crystal, space group, method, volume [Å³/atom]
orthorhombic PdPtSc₂Ta₄, "Amm2, No. 38", ML-r²SCAN, 18.1